Machine-learning estimates, not calculations

| crystal | theory | work of separation [J m⁻²] |
|---|---|---|
| P63/mmc Ti2GaN(0001) on Fm-3m ZrC(100) | ML-estimated r²SCAN+rVV10 | 3.78 |